According to ML-r2SCAN, Lu(OH)3 (space group P63/m) has an electronic part of the relative permittivity (ε_el) of 3.18. According to ML-HSE06, glassy S-Te-Sb-As-Ge (21 at.% Te, 20 at.% Sb, 14 at.% As and 11 at.% Ge, balance S) (remark: a learned potential made the glass) has an estimated energy gap excluding band tails of 1.85 eV. At the ML-r2SCAN+rVV10 level, ordered Al0.5Ga0.5P (space group P21/m) (temperature: 300) shows an isotopically pure average lattice thermal conductivity at 300 K (r2SCAN, BTE) of 37 W m⁻¹ K⁻¹. According to ML-DD-r2SCANH with spin-orbit coupling, SrRh2(SeO3)4 (space group P2/m) has an estimated E_g of 3.85 eV.